Estimates from a network trained on simulations (not simulated directly):

Q: What does ML-r²SCAN give for amorphous Sn65B22Sb13 oxide (remark: a learned potential made the glass)?
A: The static dielectric constant is 13.